Estimated by a model fitted to DFT

surrogate r2SCAN meta-GGA gives diffusion of the Ta_Si-V_Si complex in silicon carbide (SiC) [F-43m, cubic] (3C, net charge 0) a migration barrier of 4.69 eV.